Estimated by a model fitted to DFT

At the ML-estimated r2SCAN+rVV10 level, C2/m BaBiO3(10-1) on P3121 Te(10-10) shows a work of separation per unit area of 0.7 J m⁻².

According to ML-estimated r2SCAN+rVV10, TlBr(110) (Pm-3m) on top of BaSrTi2O6(100) (I4mm) [perovskite (110)] has a work of separation per unit area of 0.59 J m⁻².

At the ML-estimated r2SCAN+rVV10 level, Y2C(0001) (R-3m) on top of ZnSiO3(110) (C2/c) (remark: this method failed a lab check: work of separation) shows a work of separation per unit area of 2.71 J m⁻².

At the ML-estimated r2SCAN+rVV10 level, NbPd3(001) (I4/mmm) on top of LaRu2(111) (Fd-3m) shows a work of separation per unit area of 3.32 J m⁻².

At the ML-estimated r2SCAN+rVV10 level, I4/mmm In(110) on Pnma Co2Si(101) shows a work of separation per unit area of 2.64 J m⁻².

At the ML-estimated r2SCAN+rVV10 level, P-3m1 AgScSe2(0001) on F-43m InSb(100) shows a work of separation per unit area of 1.13 J m⁻².

At the ML-estimated r2SCAN+rVV10 level, Pm-3m YPd3(100) on Pnma IrGe(001) shows a work of separation per unit area of 3 J m⁻².

At the ML-estimated r2SCAN+rVV10 level, MgB2(10-10) (P6/mmm) on top of HfO2(110) (Fm-3m) (remark: this method failed a lab check: work of separation) shows a work of separation per unit area of 2.3 J m⁻².

At the ML-estimated r2SCAN+rVV10 level, HfN(100) (Fm-3m) on top of HfSe2(0001) (P-3m1) (remark: this method failed a lab check: work of separation) shows a work of separation per unit area of 1.46 J m⁻².

According to ML-estimated r2SCAN+rVV10, K2SnCl6(110) (Fm-3m) on top of TiCoSb(110) (F-43m) has a work of separation per unit area of 1.5 J m⁻².

According to ML-estimated r2SCAN+rVV10, P63/mmc TiSe(10-10) on Im-3m Li(110) has a work of separation per unit area of 1.23 J m⁻².

At the ML-estimated r2SCAN+rVV10 level, TiO2(112) (I41/amd) on top of Ba3SiO5(110) (I4/mcm) shows a work of separation per unit area of 1.5 J m⁻².

According to ML-estimated r2SCAN+rVV10, LaPb3(111) (Pm-3m) on top of Mo3Si(111) (Pm-3n) has a work of separation per unit area of 2.55 J m⁻².

According to ML-estimated r2SCAN+rVV10, P63/mmc Mg(0001) on Pm-3m Pd3Sn(111) has a work of separation per unit area of 2.4 J m⁻².

According to ML-estimated r2SCAN+rVV10, KF(100) (Fm-3m) on top of LaOCl(001) (P4/nmm) has a work of separation per unit area of 0.2 J m⁻².

According to ML-estimated r2SCAN+rVV10, AlGaAs2(100) (P-4m2) [zincblende (110)] on top of NaF(100) (Fm-3m) has a work of separation per unit area of 0.49 J m⁻².

At the ML-estimated r2SCAN+rVV10 level, TmTl(111) (Pm-3m) on top of Ir3Si(101) (I4/mcm) shows a work of separation per unit area of 3.75 J m⁻².

At the ML-estimated r2SCAN+rVV10 level, ErMg(100) (Pm-3m) on top of TaRu(110) (P4/mmm) shows a work of separation per unit area of 3.35 J m⁻².

According to ML-estimated r2SCAN+rVV10, Be(0001) (P63/mmc) on top of NiSb(10-10) (P63/mmc) has a work of separation per unit area of 1.23 J m⁻².

At the ML-estimated r2SCAN+rVV10 level, Cu3Al(100) (Pmmn) on top of LuMg(111) (Pm-3m) shows a work of separation per unit area of 2.54 J m⁻².

At the ML-estimated r2SCAN+rVV10 level, P63/mmc WB2(10-12) on Pm-3m HoMg(110) shows a work of separation per unit area of 3.21 J m⁻².

At the ML-estimated r2SCAN+rVV10 level, KHoS2(0001) (R-3m) on top of BAs(111)A (F-43m) shows a work of separation per unit area of 0.3 J m⁻².

According to ML-estimated r2SCAN+rVV10, NaTmS2(10-14) (R-3m) on top of CoAl2O4(100) (Fd-3m) has a work of separation per unit area of 1.48 J m⁻².

At the ML-estimated r2SCAN+rVV10 level, Th(100) (Fm-3m) on top of NbSi2(0001) (P6222) shows a work of separation per unit area of 3.04 J m⁻².